A fitted model's guesses for materials that may not exist:

largely disordered OsCd–a-ZrO2 interface
functional: ML-r²SCAN
remark: a learned potential made the glass
work per unit area to separate the interface without relaxation: 1.4 J/m²